Estimates only: a machine-learned model predicted what each named method would give, and no value below is a calculation or measurement. Some random noise has been added.

Going by estimated r2SCAN, the relaxed separation work for the Ag(001)/TiN(001) (rock salt structure) interface with Cl at a coverage of 0.40 ML (remark: not checked against measurements) should be 0.33 J/m2.
Evaluating the relaxed separation work for the Cd(0001)/B-ended AlB2(0001) (aluminium diboride structure) boundary decorated with B at a coverage of 0.86 ML (remark: not checked against measurements) with estimated r2SCAN gives about 0.6 J/m².
In estimated r2SCAN+rVV10, the relaxed adhesion energy (work per area to split the interface, minimized over which surface keeps the impurity) associated with Cu(111)/anti-CdI2-type Nb2C(01-11) with 9.9 atoms/nm² of H between film and substrate (remark: this method has passed no lab check, and failed one on pairs that react) is about 2.8 J/m2.
The value we adopt for the estimated r2SCAN+rVV10 relaxed separation energy per unit area of the interface between Pd(111) and baddeleyite-type ZrO2(-111) containing Cl at an areal density of 2.3 nm^-2 (remark: this method failed a lab check: a work of adhesion's change between two substrates) is 0.6 J/m².
The impurity-modified work of separation obtained with estimated r2SCAN+rVV10 for RuAl(110) in contact with CrB-type NbB(111) across an interface containing C at 0.30 monolayer coverage (remark: this method has passed no lab check, and failed one on pairs that react) is 3.9 J/m².
What does estimated r2SCAN+rVV10 give for the relaxed adhesion energy (work per area to split the interface, minimized over which surface keeps the impurity) of ZrSiO4(101) (zircon structure) covered first with a sheet density of 3.4e14 F atoms per cm² and then with Ni(111) (remark: this method failed a lab check: a work of adhesion's change between two substrates)? 0.9 J/m².
For the relaxed work of separation of Ti-ended aluminium diboride-type TiB2(0001) covered first with 5.3e14 atoms/cm² of B and then with Al(001) (remark: this method has passed no lab check, and failed one on pairs that react), estimated r2SCAN+rVV10 yields 4.03 J/m².
With estimated r2SCAN+rVV10, the relaxed film-substrate work of separation for a layer of AgMg(110) on a substrate of ScB2(10-11) (aluminium diboride structure) with Cl impurities at 2.4e14 cm⁻² sandwiched between them (remark: this method has passed no lab check, and failed one on pairs that react) is about 0.91 J/m².
Next is Fe(110) on MnP-type NiGe(210) with H at a coverage of 0.60 ML where the two meet (remark: not checked against measurements), where estimated r2SCAN puts the interfacial work of separation (both surfaces relaxed, impurity retained by the one that binds it more strongly) at about 2.1 J/m².
The estimated r2SCAN data give the relaxed interfacial work of separation for the Mo(110)/Sr-ended orthorhombic perovskite-type SrHfO3(010) boundary decorated with S at 6.0 atoms per nm² (remark: not checked against measurements) as 0.3 J/m2.
The value we adopt for the estimated r2SCAN+rVV10 relaxed work of separation (cost per unit area of detaching the film, with the impurity on the more favourable face) of bixbyite-type Y2O3(110) covered first with 6.3e14 atoms/cm² of C and then with Ni(111) (remark: this method failed a lab check: a work of adhesion's change between two substrates) is 1.34 J/m².
For Pb(001)/LaB6(111) (calcium hexaboride structure) with an amount of O equivalent to 1.08 ML between film and substrate (remark: not checked against measurements), the relaxed adhesion energy (work per area to split the interface, minimized over which surface keeps the impurity) expected from estimated r2SCAN is 0.09 J/m².
